# Properties predicted by machine learning (not first-principles results)

With ML-HSE06 with spin–orbit coupling, we obtain for the junction between Si0.5Ge0.5 and Si0.5Ge0.40625Sn0.09375 grown on GaAs(001) (remark: this method failed a lab check) a band offset CBM(Si0.5Ge0.40625Sn0.09375) − CBM(Si0.5Ge0.5) of 0.12 eV.
With ML-HSE06 with spin–orbit coupling, we obtain for the junction between GaAs0.6875Sb0.3125 and InP grown on InP(001) (remark: this method failed a lab check) a band offset CBM(InP) − CBM(GaAs0.6875Sb0.3125) of 0.01 eV.
Calculations on the junction between In0.3125Ga0.6875As0.25Sb0.75 and In0.75Al0.25As grown on InP(001) with ML-HSE06 with spin–orbit coupling (remark: this method failed a lab check) yield a band offset CBM(In0.75Al0.25As) − CBM(In0.3125Ga0.6875As0.25Sb0.75) of -0.33 eV.
With ML-HSE06 with spin–orbit coupling, we obtain for the junction between In0.4375Al0.3125Ga0.25As0.4375P0.5625 and Al0.5Ga0.5As grown on AlAs0.875Sb0.125(001) (remark: this method failed a lab check) a band offset CBM(Al0.5Ga0.5As) − CBM(In0.4375Al0.3125Ga0.25As0.4375P0.5625) of 0.17 eV.
With ML-HSE06 with spin–orbit coupling, we obtain for the junction between GaAs0.5Sb0.5 and Al0.25Ga0.75Sb grown on GaAs(001) (remark: this method failed a lab check) a band offset CBM(Al0.25Ga0.75Sb) − CBM(GaAs0.5Sb0.5) of -0.06 eV.
With ML-HSE06 with spin–orbit coupling, we obtain for the junction between Al0.375Ga0.625As and Al0.4375Ga0.5625As grown on GaAs(001) (remark: this method failed a lab check) a band offset CBM(Al0.4375Ga0.5625As) − CBM(Al0.375Ga0.625As) of 0.06 eV.
Calculations on the junction between Al0.375Ga0.625As0.625P0.375 and AlAs grown on GaAs(001) with ML-HSE06 with spin–orbit coupling (remark: this method failed a lab check) yield a band offset CBM(AlAs) − CBM(Al0.375Ga0.625As0.625P0.375) of -0.16 eV.
Calculations on the junction between GaSb and Cd0.6875Mg0.3125S0.125Se0.875 grown on Ge(110) with ML-HSE06 with spin–orbit coupling (remark: this method failed a lab check) yield a band offset CBM(Cd0.6875Mg0.3125S0.125Se0.875) − CBM(GaSb) of -0.30 eV.
Calculations on the junction between Al0.5Ga0.5As0.5625Sb0.4375 and In0.3125Al0.5625Ga0.125P grown on Al0.9375Ga0.0625P(110) with ML-HSE06 with spin–orbit coupling (remark: this method failed a lab check) yield a band offset CBM(In0.3125Al0.5625Ga0.125P) − CBM(Al0.5Ga0.5As0.5625Sb0.4375) of 0.10 eV.
With ML-HSE06 with spin–orbit coupling, we obtain for the junction between Zn0.3125Cd0.6875Te and InSb grown on InSb(001) (remark: this method failed a lab check) a band offset CBM(InSb) − CBM(Zn0.3125Cd0.6875Te) of -0.55 eV.
Calculations on the junction between Hg0.3125Zn0.4375Cd0.25Se0.625Te0.375 and AlAs0.1875Sb0.8125 grown on InAs(001) with ML-HSE06 with spin–orbit coupling (remark: this method failed a lab check) yield a band offset CBM(AlAs0.1875Sb0.8125) − CBM(Hg0.3125Zn0.4375Cd0.25Se0.625Te0.375) of 1.07 eV.
Calculations on the junction between GaN and In0.125Al0.625Ga0.25N grown on AlN(0001) with ML-HSE06 with spin–orbit coupling (remark: this method failed a lab check) yield a band offset CBM(In0.125Al0.625Ga0.25N) − CBM(GaN) of 0.25 eV.
With ML-HSE06 with spin–orbit coupling, we obtain for the junction between Si0.59375Ge0.40625 and Si0.96875Ge0.03125 grown on Si(110) (remark: this method failed a lab check) a band offset CBM(Si0.96875Ge0.03125) − CBM(Si0.59375Ge0.40625) of -0.09 eV.
Calculations on the junction between Si0.78125Ge0.21875 and Si0.59375Ge0.40625 grown on Si0.71875Ge0.28125(001) with ML-HSE06 with spin–orbit coupling (remark: this method failed a lab check) yield a band offset CBM(Si0.59375Ge0.40625) − CBM(Si0.78125Ge0.21875) of 0.14 eV.
Calculations on the junction between Si0.71875Ge0.28125 and Si0.5Ge0.5 grown on GaAs0.75P0.25(001) with ML-HSE06 with spin–orbit coupling (remark: this method failed a lab check) yield a band offset CBM(Si0.5Ge0.5) − CBM(Si0.71875Ge0.28125) of 0.23 eV.
Calculations on the junction between AlSb and In0.1875Ga0.8125As0.0625Sb0.9375 grown on GaSb(110) with ML-HSE06 with spin–orbit coupling (remark: this method failed a lab check) yield a band offset CBM(In0.1875Ga0.8125As0.0625Sb0.9375) − CBM(AlSb) of -0.57 eV.